{"compound": "Cs₂KH₃Pb₃O₉", "space_group": "P2₁/m", "method": "ML-r²SCAN", "average volume per atom [Å³ per atom]": 16.3}
{"compound": "Cs₂Y₈Si₂Sn₅", "space_group": "Pm", "method": "ML-r²SCAN", "remark": "probably metallic, and in good metals electrons carry most of the heat", "lower limit of lattice thermal conductivity [W/m·K]": 0.462}
{"compound": "cubic TaIr₃(111) on a hexagonal V₂AlC(0001) substrate", "method": "ML-r2SCAN+rVV10", "contact potential difference (CPD) [eV]": 0.55}
{"compound": "cubic YSb(100)/hexagonal WS₂(0001) interface", "method": "ML-r2SCAN+rVV10 with HSE06 band edges", "remark": "this method failed a lab check", "hole Schottky barrier [eV]": 1.15}
{"compound": "BaLa₂ZnS₅", "space_group": "I4/mcm", "system": "terbium-on-lanthanum substitution (Tb_La), in the growth that favours it most", "method": "ML-r2SCAN with HSE06 band edges", "remark": "further charges may be stable", "defect formation energy ΔHD,q (q = 0, EF = EV) [eV]": 0.34}
{"compound": "Hf₂NbTl", "space_group": "Fd-3m", "method": "ML-r²SCAN", "C44 [GPa]": 63.2}
{"compound": "ThSn₃", "space_group": "P4mm", "method": "ML-r²SCAN", "volume-normalised absorption cross-section of a small spherical particle in water over 400–700 nm [μm²/μm³]": 11.5}
{"compound": "YHf₁₂Mg₂Zn₃Cu₂", "space_group": "Pmm2", "method": "ML-r²SCAN", "L* (CIELAB colour)": 79.4}
{"compound": "Li(110) in contact with fluorite-type BaF₂(111)", "method": "ML-r2SCAN+rVV10", "remark": "this method failed a lab check", "W_adh (upper limit 2 × metal surface energy) [J/m²]": 0.496}
{"compound": "BeGeAsP", "space_group": "Cc", "system": "at 300 K", "method": "ML-r²SCAN", "frequency below which phonons contribute 50% of κL [1/cm]": 64.4}
{"compound": "Sr3ZnGeO6", "space_group": "R-3c", "method": "ML-r²SCAN", "αe [Å³ per formula unit]": 16.5}
{"compound": "LuMgB₂BrO₅", "space_group": "Amm2", "method": "ML-r2SCAN+rVV10", "Debye characteristic temperature from the first moment of the phonon spectrum [K]": 965}
{"compound": "Cu₂GaSbS₄", "space_group": "Pmn2₁", "method": "ML-r2SCAN+U and PBEsol+U", "magnitude of the hydrostatic piezoelectric strain constant [pC/N]": 1.67}
{"compound": "La₂₈U₃C₁₆", "space_group": "R-3m", "method": "ML-r2SCAN+rVV10", "average volume per atom [Å³ per atom]": 27.1}
{"compound": "Na3Sc3VO8", "space_group": "R-3m", "method": "ML-r²SCAN", "electron effective mass in the ab plane [mₑ]": 4.6}
{"compound": "Os₂Pt₉Ca", "space_group": "Immm", "method": "ML-r²SCAN", "lowest plasmon energy [eV]": 18.6}